Calculated results with some random noise added

| Formula | Space group | System | Functional | Remark | Result |
|---|---|---|---|---|---|
| SnO | P4/nmm | migration of interstitial aluminum, tetragonal, charge +1 | approximate HSE06 | r2SCAN's barrier changed by +0.39 eV from the smaller supercell to the larger, so it may not be converged in the cell's size | migration enthalpy (within the (0 0 1) plane) 2.18 eV |
| Ag | - | Ni_Ag–V_Ag pair, fcc | approximate r2SCAN | - | migration barrier (in all three dimensions) 0.53 eV |
| SiGe | - | S on interstitial sites in charge state 0, ordered zinc-blende | approximate HSE06 | The program warned of excitonic_instability at the lowest form or on the highest hop, so an electronic state may not be the lowest; At the highest saddle the closed shell isn't the lowest electronic state | migration enthalpy (in all three dimensions) 1.78 eV |
| β-Ga2O3 | - | mobile interstitial C with charge 0 | approximate r2SCAN | - | diffusion barrier (along [0 1 0]) 1.78 eV |
| ZnS | - | +2 state of mobile interstitial Mn, zinc-blende, unpaired electrons: 5 | approximate r2SCAN | - | migration enthalpy (in all three dimensions) 0.72 eV |
| InGaAs2 | - | Ni_int(+1), ordered zinc-blende, unpaired electrons: 1 | approximate r2SCAN | The search reached its limit of time before it had tried every likely hop, so a lower path is likelier than usual | activation energy for migration (within the (0 0 1) plane) 0.14 eV |
| NiSi | Pnma | vacancy-mediated Zn diffusion, orthorhombic, on Ni's site, paired with a vacancy of Ni | approximate r2SCAN | - | long-range migration barrier (along [0 1 0]) 2.36 eV |
| ZrO2 | P21/c | Cl interstitial in charge state -1, monoclinic | approximate r2SCAN | The r2SCAN search in 240 sites also met a path whose top is at only about 1.1 eV | energy barrier for diffusion (excluding formation) (within the (1 0 0) plane) 2.11 eV |
| Sc2O3 | - | N_int in the +3 charge state, bixbyite | approximate r2SCAN | - | migration barrier (in all three dimensions) 0.52 eV |
| LaAlO3 | - | Mo interstitial with charge +2, rhombohedral, unpaired electrons: 4 | approximate r2SCAN | If the spin changes on the way, to 2 unpaired electrons, the barrier in r2SCAN could be as low as 0.89 eV; If the spin changes on the way, to 2 unpaired electrons, the barrier in HSE06 could be as low as 0.89 eV; If the spin changes on the way, to 0 unpaired electrons, the barrier in r2SCAN in the smaller cell could be as low as 1.03 eV; In r2SCAN, in the smaller cell, this record's own spin lies at only 1.24 eV at the highest saddle of the path with 0 unpaired electrons | rate-limiting migration barrier (in all three dimensions) 2.54 eV |
| YOF | - | interstitial Ni atom in charge state +2, rhombohedral, unpaired electrons: 2 | approximate r2SCAN | In r2SCAN the search met a form with two or more host atoms on other elements' sites, 2.5 eV under the path's top | migration enthalpy (within the (0 0 1) plane) 2.88 eV |
| InP | F-43m | interstitial Ca in charge state +2, zinc-blende | approximate HSE06 | - | hopping barrier for long-range diffusion (in all three dimensions) 1.26 eV |
| wurtzite BeO | - | +2 state of Mg atom at an interstitial site | approximate r2SCAN | In r2SCAN a form with the displaced host atom further from the guest, or the host further rearranged, lies up to 0.2 eV below the lowest compact form | energy barrier for diffusion (excluding formation) (within the (0 0 1) plane) 0.4 eV |
| AlN | - | C in interstitial configuration in the -2 charge state, wurtzite | approximate HSE06 | In r2SCAN a form with the displaced host atom further from the guest, or the host further rearranged, lies up to 0.1 eV below the lowest compact form | hopping barrier for long-range diffusion (in all three dimensions) 1.3 eV |
| cubic BN | - | W on interstitial sites in charge state +2 | approximate HSE06 | - | migration barrier (in all three dimensions) 1.39 eV |
| GaSb | F-43m | 0 state of N interstitial, zinc-blende, unpaired electrons: 1 | approximate HSE06 | The search reached its limit of time before it had tried every likely hop, so a lower path is likelier than usual; The final single points moved r2SCAN's barrier by +0.23 eV, so it depends on the k-points, or on which electronic state a run finds | migration enthalpy (in all three dimensions) 0.63 eV |